About these data: all values are estimated by a machine-learned model of the named method and are neither calculated nor measured. Some random noise has been added.

Estimated association energy (neutral defects, energy released on pairing) for the In–Nb complex (In_Si–Nbᵢ) in diamond cubic silicon (ML-estimated HSE06): 1.7 eV.
We consider a vacancy on the Si sublattice complexed with O substituting for Ge (V_Si–O_Ge) in zinc-blende Si0.5Ge0.5 (modeled as an ordered alloy), for which the ML-estimated HSE06 binding energy (positive if they attract) (between neutral defects) is 1.6 eV.
We consider the Cu_Ge–Ru_Ge center in Ge (germanium), for which the ML-estimated HSE06 binding energy (positive if they attract) (between neutral defects) is -0.2 eV.
According to ML-estimated HSE06, the pair binding energy (positive if bound) for neutral pair from neutral constituents for a nearest-neighbor Se$_{\mathrm{Si}}$–Li$_{\mathrm{i}}$ pair in diamond cubic elemental silicon equals 0.64 eV.
The ML-estimated HSE06 functional places the E_bind (positive = bound) for neutral defects for a defect pair of a Ba substitutional and a Li substitutional in diamond-cubic germanium (Fd-3m) at about 2.75 eV.
Based on ML-estimated HSE06, the binding energy (positive if they attract) (between neutral defects) for the Sb-Si pair (Sb_Ge–Si_Ge) in Ge is estimated at 0.27 eV.
The ML-estimated HSE06 functional places the binding energy (positive if they attract) (between neutral defects) for Br on Ge's site next to F on Ge's site in zinc-blende SiGe (F-43m, an ordered alloy) at 2.2 eV.
The ML-estimated HSE06 prediction for the incremental interstitial binding energy of an extra titanium atom between lattice sites held at a vacancy whose nearest neighbours include one B in Si-I (remark: all defects neutral) is 3.98 eV.
Modelling a pair made of a substitutional Ta atom and vanadium at an interstitial site in α-germanium with ML-estimated HSE06, one finds that the E$_{bind}$ for neutral pair from neutral constituents (> 0 is attractive) is 1.8 eV.
[ML-estimated HSE06] The interstitial trapping energy for the complex formed when an interstitial manganese atom joins a vacant site bordered by four Ge in substitutional positions in silicon (remark: all defects neutral) is 3.2 eV.
For Au on Ge's site next to In on Ge's site in diamond-cubic Ge (Fd-3m), the binding energy (positive if they attract) (between neutral defects) at the ML-estimated HSE06 level of theory is 0.49 eV.
